Crystal & Space group & System & Functional & Result \\
\hline
H$_3$ISr$_2$ & #164 & - & ML-r²SCAN & maximum phonon gap 286 1/cm \\
As$_2$BLa$_3$O$_3$ & #62 & temp. 300 K & ML-r²SCAN & lattice thermal conductivity κ$_L$ for 100 nm grains 2.05 W/(m·K) \\
Zr2TiSrN & P4/mmm & - & ML-r²SCAN & width of the energy range where the principal components of Re ε differ in sign 0.000 eV \\
Bi$_4$BrO$_6$Rb & #191 & - & ML-r²SCAN+rVV10 & ab-plane effective electron mass 0.41 m0 \\